Machine-learning estimates, not calculations

We ran estimated r²SCAN+rVV10 on Pnma NdRhO3(100) on Pnma YScO3(100) and found that its interfacial work of separation is 3.3 J/m^2.
When Fm-3m LaTe(100) on Pm-3m VTc(100) is calculated with estimated r²SCAN+rVV10, the interfacial work of separation is 2.39 J/m^2.
When I4/mmm Y2BiO2(103) on Pm-3m HoHg(100) is calculated with estimated r²SCAN+rVV10, the interfacial work of separation is 1.96 J/m^2.
When orthorhombic NaAlF₄ (010) covered by cubic Ra (100) is calculated with estimated r²SCAN+rVV10 (remark: this method failed a lab check: work of separation), the interfacial work of separation is 0.27 J/m^2.
When Fm-3m HoTe(100) on Pm-3m KMgF3(100) is calculated with estimated r²SCAN+rVV10 (remark: this method failed a lab check: work of separation), the interfacial work of separation is 0.5 J/m^2.
We ran estimated r²SCAN+rVV10 on cubic AgI (100) covered by cubic OsSi (100) and found that its interfacial work of separation is 1.51 J/m^2.
When hexagonal Ti (0001) covered by hexagonal Hf₃Al₃C₅ (0001) is calculated with estimated r²SCAN+rVV10, the interfacial work of separation is 3.4 J/m^2.
When orthorhombic Ag₃Sn (100) covered by hexagonal Ti₃SiC₂ (0001) is calculated with estimated r²SCAN+rVV10, the interfacial work of separation is 3.59 J/m^2.